Br9Li3PtRb2 in P21/m by ML-r2SCAN+rVV10 -> electron mass (along c) 2.3 m_e
Au3GeRh3 in Cmmm by ML-r²SCAN -> interband ε2 (1.25 eV) 35